trigonal HoRh2P2 (P-3m1, No. 164), (11-20) facet | ML-r2SCAN | surface energy: 1.25 J/m²